Rough figures, taken from calculations and perturbed at random.

The approximate HSE06 number for the E_seg (from bulk Ge) of Pb in place of Ge or Si at the interface of Ge on Si(111) (1.95×10¹⁴ per cm²) is -0.11 eV.
Based on approximate r²SCAN, the E_seg (relative to bulk GaAs) for N in place of As at the interface of Al0.25Ga0.75As on GaAs(001) (1.56×10¹⁴ per cm²) is estimated at about -0.38 eV.
With approximate HSE06, the E_seg (from bulk Si) for substitutional S on Ge or Si sites at the Si0.75Ge0.25/Si(001) interface (2D concentration of 1.69×10¹⁴ atoms per cm²) (remark: the alloy is an ordered stand-in) is -0.03 eV.
The approximate r²SCAN functional places the E_seg (relative to bulk GaAs) for manganese substituted for aluminum or gallium at the interface between Al0.25Ga0.75As and the GaAs(001) substrate (2D concentration of 1.56×10¹⁴ atoms per cm²) at -0.06 eV.
